Approximate values from a learned model

With ML-r2SCAN+rVV10, we obtain for C19H20O4 in P1 a hydrostatic pressure coefficient of the energy gap of -96 meV/GPa. Calculations on ZrPbN2H12O6 in P-1 with ML-r2SCAN+rVV10 yield a hydrostatic pressure coefficient of the energy gap of -27 meV/GPa.